crystal & symmetry & functional & Poisson ratio (ν) \\
\hline
YScSe$_{2}$ & R$\bar{3}$m, no. 166 & ML-r2SCAN+rVV10 & 0.31 \\
Ga$_{5}$RhTi$_{6}$ & Immm, no. 71 & ML-r2SCAN & 0.29 \\
RuNa$_{2}$O$_{3}$ & Fddd, no. 70 & ML-r2SCAN & 0.25 \\
TlBiS$_{2}$ (thallium bismuth disulfide) & R$\bar{3}$m, no. 166 & ML-r2SCAN+rVV10 & 0.28 \\
Pd$_{7}$AgNi$_{8}$Cu$_{16}$ & P$\bar{1}$, no. 2 & ML-r2SCAN & 0.35 \\
RuAl$_{2}$PaZr$_{3}$C$_{2}$ & Fd$\bar{3}$m, no. 227 & ML-r2SCAN & 0.26 \\
PtNiGa$_{4}$V$_{4}$Ba$_{5}$K$_{5}$ & P$\bar{4}$m2, no. 115 & ML-r2SCAN & 0.30 \\
Gd$_{2}$AuH$_{4}$F$_{16}$ & Cm, no. 8 & ML-r2SCAN+rVV10 & 0.30 \\